Calculated results with some random noise added

## baddeleyite-type hafnium oxide, vacancy–F complex (V_Hf–F_O)
approximate HSE06 results
remark: the host may rearrange around F_O–v_Hf(+1); the host may rearrange around F_O–v_Hf(0)
transition level above valence band (+1/0): 1.37 eV

## ordered Hf0.5Zr0.5O2 (space group No. 7), La–La complex (La_Zr–La_Hf), chemically ordered alloy
approximate HSE06 results
remark: the host may rearrange around La_Hf–La_Zr(+2); the host may rearrange around La_Hf–La_Zr(+1)
transition level above valence band (+2/+1): 0.9 eV